Machine-learning estimates, not calculations

rutile germania (P42/mnm, no. 136), C dopant on a Ge site paired with a C dopant on a Ge site
functional: surrogate HSE06
remark: shallow levels aren't counted
(0/-2) CTL above the VBM: 3.65 eV

4H-silicon carbide (P63mc, no. 186), Zr dopant on a Si site paired with a Mg dopant on a C site
functional: estimated HSE06
binding energy Eb ((Mg_C–Zr_Si)⁰ from Mg_C⁰ + Zr_Si⁰, positive if bound): 1.07 eV

monoclinic zirconium dioxide, Mn interstitial paired with a Cl dopant on an O site
functional: ML-HSE06
binding energy Eb (neutral defects, positive if bound): 0.77 eV

monoclinic hafnia, C interstitial paired with a Si dopant on a Hf site
functional: ML-predicted HSE06
binding energy Eb ((Si_Hf–C_i)⁺¹ from Si_Hf⁰ + C_i⁺¹, positive if bound): 2.36 eV